Machine-learning estimates for possibly hypothetical materials (not calculations):

## Rb6Hf3ZrTl2F24 in C2
ML-r2SCAN results
hole mass: 13.3 m_e

## CsO₄RbU in #2
ML-r2SCAN results
hole mass: 4.0 m_e

## MgO₆Pa₂ in #60
ML-r2SCAN results
hole mass: 2.61 m_e

## RbLiCeO3 in P21/m
ML-r2SCAN results
hole mass: 5.9 m_e

## Be₂CdS₃ in #43
ML-r2SCAN+rVV10 results
hole mass: 0.94 m_e

## Co₃K₃O₂₁Rb₅U₄ in #2
ML-r2SCAN+U results
hole mass: 6.4 m_e

## Be₂MgO₈P₂ in #146
ML-r2SCAN results
hole mass: 6.2 m_e

## CsLuMgS3 in Cmcm
ML-r2SCAN+rVV10 results
hole mass: 1.24 m_e

## CuCd2InS4 in I-42m
ML-r2SCAN, averaged at 300 K, over all directions results
mean hole mass: 1.22 mₑ

## GdKO₆RaW in #216
ML-r2SCAN results
hole mass: 2.43 m_e

## Rb2K3PuO6 in C2/m
ML-r2SCAN results
hole mass: 6.2 m_e

## LiTl2AuI6 in C2/m
ML-r2SCAN+rVV10 results
hole mass: 0.83 m_e

## BaNaSrLaBiO11 in P-1
ML-r2SCAN results
hole mass: 9.7 m_e

## K4IBr2Cl in Pmn21
ML-r2SCAN+rVV10 results
hole mass: 3.3 m_e

## CuS₂·2H₂O in #53
ML-r2SCAN+rVV10 results
hole mass: 2.47 m_e

## Li₂S₈TiZn₅ in #81
ML-r2SCAN results
hole mass: 1.45 m_e

## O₈S₂SnW in #12
ML-r2SCAN+U results
hole mass: 4.6 m_e

## BaO₇Sc₃Y in #35
ML-r2SCAN results
hole mass: 2.83 m_e

## C2H3CdCl2N3S in P21/c
ML-r2SCAN+rVV10 results
hole mass: 6.3 m_e

## BRbSe₂ in #15
ML-r2SCAN+rVV10 results
hole mass: 1.23 m_e

## Hg₂MgTe₃ in #9
ML-r2SCAN+rVV10 results
hole mass: 0.63 m_e

## C₁₅H₁₅MgSe₂ in #121
ML-r2SCAN+rVV10 results
hole mass: 6.5 m_e

## Na₂ScTe₄Y in #164
ML-r2SCAN+rVV10, without spin-orbit coupling, averaged at 300 K, over all directions results
mean hole mass: 0.51 mₑ

## CrMn₂O₆V in #146
ML-r2SCAN+U results
hole mass: 4.5 m_e

## O₉P₂Se₂ in #9
ML-r2SCAN results
hole mass: 2.68 m_e

## Ac₂CaI₂N₂ in #146
ML-r2SCAN+rVV10 results
hole mass: 3.3 m_e

## CaISTl in #160
ML-r2SCAN+rVV10 results
hole mass: 0.67 m_e

## CaCl₆KRb₃ in #167
ML-r2SCAN+rVV10 results
hole mass: 9.8 m_e

## C₂₀H₁₂Ag₂O₄ in #15
ML-r2SCAN+rVV10 results
hole mass: 4.5 m_e

## rubidium orthovanadate (Rb₃VO₄) in #47
ML-r2SCAN results
hole mass: 5.9 m_e

## Li₄N₃Ta in #73
ML-r2SCAN results
hole mass: 2.11 m_e

## RaGa2O4 in P2/m
ML-r2SCAN results
hole mass: 3.07 m_e